# Learned estimates of DFT results for materials that may not exist (not calculations)

Q: What does ML-r²SCAN+rVV10 with HSE06 band edges give for the hexagonal InGaO3(10-12)/cubic Ge(110) interface?
A: The VBM of InGaO3 relative to Ge is -3.59 eV.